Machine-learning estimates, not calculations

{"compound": "sinoite (Si2N2O)", "system": "Si-site Ge neighboring N-site S", "method": "ML-HSE06", "remark": "shallow levels aren't counted", "(+1/−1) level's depth below the conduction band minimum [eV]": 2.6}